- Ba7Sr7Ta3Nb3O29 in P-1: ML-r²SCAN electron effective mass 1.05 m_0
- TlSbSe2 in R-3m: ML-r2SCAN+rVV10 electron effective mass 0.142 m_0
- Nb2LaO6F in Imma: ML-HSE06 with spin-orbit coupling where it matters, over all directions electron effective mass 0.78 m_0
- Mn3O2F4 in P-31c: ML-r2SCAN+U electron effective mass 2.8 m_0
- CaAgAlF6 in P-31c: ML-r²SCAN electron effective mass 0.62 m_0
- Rb2Al2Sb3 in Pbca: ML-r2SCAN+rVV10 electron effective mass 0.65 m_0
- LiGaCu10O8 in P-1, carriers: electrons: ML-HSE06 with spin-orbit coupling where it matters, over all directions electron effective mass 1.52 m_0
- Ca6Mg3Cr2WN12 in R-3: ML-r2SCAN+rVV10 electron effective mass 3.3 m_0